ML-DFT-r2SCAN predicts that the B2 IrTi(111) surface has an electron work function of 3.68 eV.

ML-r²SCAN with HSE06 band edges predicts that Al$_{Mg}$ in Mg$_{2}$SbN$_{3}$ [Cmc2$_{1}$] (remark: further charges may be stable) has a (+/0) donor level above the valence band of 2.64 eV.

ML-DFT-HSE06 gives InLuO$_{3}$ [Pnma] a clamped-ion dielectric permittivity ε(∞) of 4.09.

ML-DFT-HSE06 gives Ti$_{2}$Mg$_{3}$O$_{7}$ [Cmc2$_{1}$] a clamped-ion dielectric permittivity ε(∞) of 4.38.

ML-r²SCAN+rVV10 with HSE06 band edges gives a film of NiB(010) (Cmcm) on ZnSnP$_{2}$(110) (I$\bar{4}$2d) (remark: this method failed a lab check) a Schottky barrier height for electrons of 0.93 eV.

ML-DFT-r2SCAN gives Rb$_{2}$Ge$_{2}$SbAsSe$_{2}$ [I$\bar{4}$m2] a mean linear CTE at 300 K of 20.3 ppm/K.

ML-r²SCAN with HSE06 band edges predicts that the interface between YPb$_{2}$ and Ga$_{2}$AsSb(001) (remark: this method failed a lab check) has a Schottky barrier height for electrons of -0.18 eV.

ML-DFT-r2SCAN predicts that the NaK$_{3}$O(211) surface [Pm$\bar{3}$m] has an electron work function of 2.07 eV.

ML-DFT-r2SCAN gives Au$_{2}$CuMn [P4/mmm] a rigidity modulus of 35.2 GPa.

ML-DFT-r2SCAN predicts that the SnTi$_{2}$Sb$_{3}$(010) surface [Fmm2] has an electron work function of 4.42 eV.

ML-r²SCAN+rVV10 gives the RuAl(110)/Sr-ended SrSnO$_{3}$(010) (orthorhombic perovskite type) interface (remark: this method failed a lab check) a W$_{sep}$ of 0.94 J m-2.

ML-r²SCAN with HSE06's shift gives amorphous Ni53Al47 oxide (remark: a learned potential made the glass; this method failed a lab check) an estimated Tauc gap of 4.27 eV.

ML-r²SCAN, quasi-harmonic to first order predicts that CoCeSi$_{3}$ [I4mm] has a r²SCAN orientation-averaged coefficient of linear thermal expansion at 300 K of 10.0 ppm/K.

ML-DFT-r2SCAN gives the (010) surface of Mn4Rh3H2 [P-1] an electron work function of 4.21 eV.

ML-r²SCAN+U gives a neutral O vacancy in SrNbV2O8 [P-3m1] (O-rich) a ΔE$_{f}$ of 4.70 eV.

ML-DFT-r2SCAN predicts that Pr2MgTiO6 [C2/m] has a rigidity modulus of 83 GPa.